the interface between GaPt and a-Al2O3, interfacial oxygen 7 nm⁻² was studied in ML-DFT-r2SCAN (remark: a learned potential made the glass; this method failed a lab check), where its effective work function equals 5.51 eV.
Sc3Mo on amorphous Al2O3 with 2 O/nm² between them was studied in ML-DFT-r2SCAN (remark: a learned potential made the glass; this method failed a lab check), where its effective work function equals 3.39 eV.
Within ML-DFT-r2SCAN, the interface between largely disordered CdPt and a-HfO2 (remark: a learned potential made the glass; this method failed a lab check) is found to have an effective work function of 4.54 eV.
the interface between largely disordered MgRu and a-Al2O3, interfacial oxygen 2 nm⁻² was studied in ML-DFT-r2SCAN (remark: a learned potential made the glass; this method failed a lab check), where its effective work function equals 3.68 eV.
Within ML-DFT-r2SCAN, the interface between MoRu and a-HfO2, interfacial oxygen 4.5 nm⁻² (remark: a learned potential made the glass; this method failed a lab check) is found to have an effective work function of 4.56 eV.
Within ML-DFT-r2SCAN, the interface between SrNi and a-HfSiO4 (remark: a learned potential made the glass; this method failed a lab check) is found to have an effective work function of 3.69 eV.
Within ML-DFT-r2SCAN, the interface between Fe3Tc and a-HfSiO4 (remark: a learned potential made the glass; this method failed a lab check) is found to have an effective work function of 4.42 eV.
the interface between crystalline VRhC2 and a-HfO2 was studied in ML-DFT-r2SCAN (remark: a learned potential made the glass; this method failed a lab check), where its effective work function equals 4.52 eV.
Within ML-DFT-r2SCAN, the interface between Pt3Nb and a-ZrO2, interfacial oxygen 7 nm⁻² (remark: a learned potential made the glass; this method failed a lab check) is found to have an effective work function of 5.35 eV.
the interface between largely disordered Sr3Al and a-Al2O3 was studied in ML-DFT-r2SCAN (remark: a learned potential made the glass; this method failed a lab check), where its effective work function equals 3.14 eV.
Within ML-DFT-r2SCAN, Be3Mg on amorphous HfO2 (remark: a learned potential made the glass; this method failed a lab check) is found to have an effective work function of 3.32 eV.
the interface between AgRe and a-HfSiO4 was studied in ML-DFT-r2SCAN (remark: a learned potential made the glass; this method failed a lab check), where its effective work function equals 4.12 eV.
the interface between largely disordered Hf3Pd and a-Al2O3 was studied in ML-DFT-r2SCAN (remark: a learned potential made the glass; this method failed a lab check), where its effective work function equals 3.66 eV.
Within ML-DFT-r2SCAN, the interface between Mg3Gd and a-Al2O3 (remark: a learned potential made the glass; this method failed a lab check) is found to have an effective work function of 3.39 eV.
CuHf on amorphous SiO2 was studied in ML-DFT-r2SCAN (remark: a learned potential made the glass; this method failed a lab check), where its effective work function equals 3.87 eV.
Within ML-DFT-r2SCAN, the interface between V3Zr and a-HfO2 (remark: a learned potential made the glass; this method failed a lab check) is found to have an effective work function of 3.57 eV.